Surrogate-model predictions

Task: estimate the ML-HSE06 result for a N_O substitution beside As on the Zn site in wurtzite ZnO (remark: shallow levels aren't counted).
Answer: +2/+1 level, VBM-referenced 1.67 eV

Task: estimate the ML-HSE06 result for Ca on Ga's site next to a vacancy of Ga in CuAu-I ordered InGaAs2 (P-4m2) (an ordered alloy) (remark: shallow levels aren't counted).
Answer: ε(0/-1) above the valence band maximum 0.07 eV

Task: estimate the surrogate HSE06 result for the Cl_C-Te_C pair in 4H-SiC (remark: shallow levels aren't counted).
Answer: transition level above valence band (+2/+1) 2.02 eV

Q: What does ML-predicted HSE06 give for the In_Ga-Fe_i pair in zinc-blende GaSb (F-43m) (remark: shallow levels aren't counted)?
A: The +1/0 ionization level above the VBM is 0.27 eV.

Task: estimate the ML-predicted HSE06 result for the Co_i defect paired with an empty O lattice site at nearest-neighbour distance in quartz-type GeO2 (remark: shallow levels aren't counted).
Answer: (+2/+1) level measured from the valence band maximum 2.52 eV

Task: estimate the ML-predicted HSE06 result for substitutional I on the C site with Y on the C sublattice as its nearest neighbour in diamond (remark: shallow levels aren't counted).
Answer: +2/+1 level relative to the VBM 2.52 eV

Task: estimate the ML-estimated HSE06 result for a nearest-neighbor pair of a N_i interstitial and a Nb atom occupying a Ga site in wurtzite GaN (remark: shallow levels aren't counted).
Answer: transition level above valence band (0/-1) 3.12 eV

Task: estimate the ML-predicted HSE06 result for the Y-on-La substitution next to C on the La sublattice in hexagonal La2O3 (P-3m1) (remark: shallow levels aren't counted).
Answer: energy of the +3/+2 transition above the valence band top 0.51 eV

Task: estimate the estimated HSE06 result for a complex of a P atom occupying a Sn site and a vacancy on the O site in litharge-type SnO (remark: shallow levels aren't counted).
Answer: thermodynamic charge transition level (+3/+1) from the valence band 0.13 eV

Task: estimate the surrogate HSE06 result for a nearest-neighbor pair of a vacant As site and Ti at a Ga site in ZB GaAs (remark: shallow levels aren't counted).
Answer: thermodynamic charge transition level (-1/-2) from the valence band 1.31 eV

Q: What does estimated HSE06 give for a nearest-neighbor pair of a C_Y substitution and C replacing an O atom in C-type Y2O3 (remark: shallow levels aren't counted)?
A: The E(+7/+5) − E_VBM is 1.46 eV.

Task: estimate the surrogate HSE06 result for a complex of substitutional molybdenum on the hafnium sublattice and strontium in place of one hafnium atom in HfO2 (Pca21) (remark: shallow levels aren't counted).
Answer: (0/-1) level measured from the valence band maximum 3.14 eV

Task: estimate the surrogate HSE06 result for B on Mg's site next to In on Mg's site in rock-salt MgO (remark: shallow levels aren't counted).
Answer: (0/-1) level measured from the valence band maximum 6.15 eV

Task: estimate the estimated HSE06 result for W on the B sublattice with a single As atom replacing N as its nearest neighbour in BN (F-43m) (remark: shallow levels aren't counted).
Answer: transition level above valence band (+1/0) 4.14 eV

Task: estimate the surrogate HSE06 result for a Cu interstitial beside an O vacancy in bixbyite Sc2O3 (remark: shallow levels aren't counted).
Answer: transition level for 0/-1 relative to the VBM 5.23 eV

Task: estimate the ML-predicted HSE06 result for the Se_O substitutional defect and a single Ba atom replacing Si side by side in zircon-type ZrSiO4 (remark: shallow levels aren't counted).
Answer: thermodynamic 0/-1 level above the valence band 3.05 eV